Estimates for ideal, clean interfaces

With ML-predicted r2SCAN+rVV10, we obtain for RuAl(110)/Si-terminated FeSi-structured CoSi(111) (remark: this method has passed no lab check, and failed one on pairs that react) a work of separation of 3.97 J/m².

Calculations on a FeAl3Si2(110)/SrPd2(111) junction with ML-predicted r2SCAN+rVV10 yield a work of separation of 2.17 J/m².

Calculations on an α-W(111)/Cu2SnTe3(101) junction with ML-predicted r2SCAN+rVV10 yield a work of separation of 2.93 J/m².

With ML-predicted r2SCAN+rVV10, we obtain for an YGe(001)/CaGa2As2(10-14) junction (remark: this method failed a lab check: work of separation) a work of separation of 1.18 J/m².

Calculations on a NdZn(110)/Ru(10-10) junction with ML-predicted r2SCAN+rVV10 yield a work of separation of 3.84 J/m².

With ML-predicted r2SCAN+rVV10, we obtain for a Dy(10-10)/RbSmSe2(10-14) junction (remark: this method failed a lab check: work of separation) a work of separation of 1.14 J/m².

Calculations on a K2O(110)/KYS2(10-14) junction with ML-predicted r2SCAN+rVV10 yield a work of separation of 0.81 J/m².

Calculations on an AgScO2(0001)/SnF3(111) junction with ML-predicted r2SCAN+rVV10 yield a work of separation of 1.22 J/m².

Calculations on Immm Nb3B4(001) on Fm-3m SrO(100) with ML-predicted r2SCAN+rVV10 (remark: this method failed a lab check: work of separation) yield a work of separation of 0.92 J/m².

Calculations on an Y3Ge5(011)/NbRh3(110) junction with ML-predicted r2SCAN+rVV10 yield a work of separation of 4.28 J/m².

With ML-predicted r2SCAN+rVV10, we obtain for a Nb3Si2(100)/HoTl(100) junction a work of separation of 3.41 J/m².

Calculations on I-4 Cu2ZnSnS4(001) on P-421m BaTe3(001) with ML-predicted r2SCAN+rVV10 yield a work of separation of 0.49 J/m².

With ML-predicted r2SCAN+rVV10, we obtain for an Y2C(0001)/Bi2Ir2O7(111) junction a work of separation of 5.17 J/m².

Calculations on Pb(001) on Y-ended YB2(11−21) (aluminium diboride structure) with ML-predicted r2SCAN+rVV10 (remark: this method has passed no lab check, and failed one on pairs that react) yield a work of separation of 1.45 J/m².

With ML-predicted r2SCAN+rVV10, we obtain for a TaN(11-20) (P-62m)/WB(001) junction a work of separation of 2.49 J/m².

With ML-predicted r2SCAN+rVV10, we obtain for a Zr2Se(010)/NdGa2(0001) junction a work of separation of 2.45 J/m².